Machine-learning estimates for known or invented materials.

When a dilute Co solute in Cr [P63/mmc] is calculated with ML-r2SCAN meta-GGA, the solution energy relative to the elemental solute is 0.39 eV. When K₂SnB₃CN₂ [C2, no. 5] is calculated with ML-r²SCAN+rVV10, the K0 is 55 GPa. We ran ML-r²SCAN with HSE06 band edges on Os on top of AlGaN₂ (101̄0) (remark: this method failed a lab check) and found that its n-type Schottky barrier is 2.19 eV. When RbKMnF6 [F-43m] is calculated with ML-r²SCAN+U, the hole effective mass is 10.7 m_e.